A fitted model's guesses

ML-r²SCAN run on IrPt/a-HfO2, interfacial oxygen 4.5 nm⁻² (remark: a learned potential made the glass; this method failed a lab check) finished: effective work function of the metal on the dielectric = 5.83 eV
ML-r²SCAN run on Hf3Al on amorphous HfSiO4 with 4.5 O/nm² between them (remark: a learned potential made the glass; this method failed a lab check) finished: effective work function of the metal on the dielectric = 3.92 eV
ML-r²SCAN run on crystalline rhenium/a-SiO2 (remark: a learned potential made the glass; this method failed a lab check) finished: effective work function of the metal on the dielectric = 4.55 eV
ML-r²SCAN run on Pt3Mo on amorphous SiO2 (remark: a learned potential made the glass; this method failed a lab check) finished: effective work function of the metal on the dielectric = 4.88 eV
ML-r²SCAN run on crystalline AgZr on amorphous SiO2 (remark: a learned potential made the glass; this method failed a lab check) finished: effective work function of the metal on the dielectric = 3.79 eV
ML-r²SCAN run on Mn3Ir/a-SiO2 (remark: a learned potential made the glass; this method failed a lab check) finished: effective work function of the metal on the dielectric = 4.48 eV
ML-r²SCAN run on CrFe/a-Al2O3, interfacial oxygen 7 nm⁻² (remark: a learned potential made the glass; this method failed a lab check) finished: effective work function of the metal on the dielectric = 5.25 eV
ML-r²SCAN run on crystalline Lu3Sr/a-Al2O3, interfacial oxygen 2 nm⁻² (remark: a learned potential made the glass; this method failed a lab check) finished: effective work function of the metal on the dielectric = 3.18 eV
ML-r²SCAN run on Co3W on amorphous Al2O3 (remark: a learned potential made the glass; this method failed a lab check) finished: effective work function of the metal on the dielectric = 4.32 eV
ML-r²SCAN run on Mg3Al/a-Al2O3 (remark: a learned potential made the glass; this method failed a lab check) finished: effective work function of the metal on the dielectric = 3.39 eV
ML-r²SCAN run on BiZr/a-Al2O3 (remark: a learned potential made the glass; this method failed a lab check) finished: effective work function of the metal on the dielectric = 4.00 eV
ML-r²SCAN run on CaSc on amorphous HfO2 with 4.5 O/nm² between them (remark: a learned potential made the glass; this method failed a lab check) finished: effective work function of the metal on the dielectric = 3.29 eV
ML-r²SCAN run on LuTc on amorphous Al2O3 (remark: a learned potential made the glass; this method failed a lab check) finished: effective work function of the metal on the dielectric = 3.45 eV
ML-r²SCAN run on InTc/a-ZrO2 (remark: a learned potential made the glass; this method failed a lab check) finished: effective work function of the metal on the dielectric = 4.04 eV
ML-r²SCAN run on crystalline V3WN4 on amorphous Al2O3 (remark: a learned potential made the glass; this method failed a lab check) finished: effective work function of the metal on the dielectric = 3.74 eV
ML-r²SCAN run on largely disordered AgZr/a-HfO2 (remark: a learned potential made the glass; this method failed a lab check) finished: effective work function of the metal on the dielectric = 3.56 eV
ML-r²SCAN run on crystalline NbTiN2/a-SiO2 (remark: a learned potential made the glass; this method failed a lab check) finished: effective work function of the metal on the dielectric = 3.53 eV
ML-r²SCAN run on crystalline Ca3Ir/a-Al2O3 (remark: a learned potential made the glass; this method failed a lab check) finished: effective work function of the metal on the dielectric = 3.23 eV
ML-r²SCAN run on Ni3Zr/a-SiO2 (remark: a learned potential made the glass; this method failed a lab check) finished: effective work function of the metal on the dielectric = 4.02 eV
ML-r²SCAN run on tantalum trialuminide/a-Al2O3 (remark: a learned potential made the glass; this method failed a lab check) finished: effective work function of the metal on the dielectric = 3.71 eV
ML-r²SCAN run on crystalline Ti3LuN4/a-ZrO2 (remark: a learned potential made the glass; this method failed a lab check) finished: effective work function of the metal on the dielectric = 3.58 eV
ML-r²SCAN run on SrW/a-HfO2 (remark: a learned potential made the glass; this method failed a lab check) finished: effective work function of the metal on the dielectric = 3.27 eV
ML-r²SCAN run on crystalline MnN on amorphous HfO2 with 4.5 O/nm² between them (remark: a learned potential made the glass; this method failed a lab check) finished: effective work function of the metal on the dielectric = 5.20 eV
ML-r²SCAN run on MgSb/a-Al2O3 (remark: a learned potential made the glass; this method failed a lab check) finished: effective work function of the metal on the dielectric = 3.61 eV
ML-r²SCAN run on TaY on amorphous Al2O3 with 2 O/nm² between them (remark: a learned potential made the glass; this method failed a lab check) finished: effective work function of the metal on the dielectric = 3.34 eV
ML-r²SCAN run on Si on amorphous Al2O3 with 4.5 O/nm² between them (remark: a learned potential made the glass; this method failed a lab check) finished: effective work function of the metal on the dielectric = 4.01 eV
ML-r²SCAN run on crystalline Nb3AlN4/a-SiO2 (remark: a learned potential made the glass; this method failed a lab check) finished: effective work function of the metal on the dielectric = 4.14 eV
ML-r²SCAN run on crystalline Nb3Mo on amorphous ZrO2 (remark: a learned potential made the glass; this method failed a lab check) finished: effective work function of the metal on the dielectric = 3.72 eV
ML-r²SCAN run on crystalline Lu3Mg/a-HfO2 (remark: a learned potential made the glass; this method failed a lab check) finished: effective work function of the metal on the dielectric = 3.36 eV
ML-r²SCAN run on Co3Nb/a-Al2O3, interfacial oxygen 4.5 nm⁻² (remark: a learned potential made the glass; this method failed a lab check) finished: effective work function of the metal on the dielectric = 4.71 eV
ML-r²SCAN run on TaNb/a-HfO2 (remark: a learned potential made the glass; this method failed a lab check) finished: effective work function of the metal on the dielectric = 3.74 eV
ML-r²SCAN run on crystalline W3Tc/a-ZrO2 (remark: a learned potential made the glass; this method failed a lab check) finished: effective work function of the metal on the dielectric = 4.06 eV